Formula & Space group & Functional & Result \\
\hline
TlSiCl2 & R3m & ML-r²SCAN & m$_h$* 0.60 m₀ \\
TlNb3VCl11 & Pnma & ML-r2SCAN+U+rVV10 & m$_h$* 9.4 m₀ \\
KSr$_2$NpBr$_8$ & P2/m & ML-r2SCAN+rVV10 & m$_h$* 25.0 m₀ \\
neodymium gallium garnet (Nd$_3$Ga$_5$O$_{12}$) & - & an ML model of a calculation of effective masses (r2SCAN on HSE06's structure, without spin-orbit coupling) & avg. m$_h$* 5.6 m₀ \\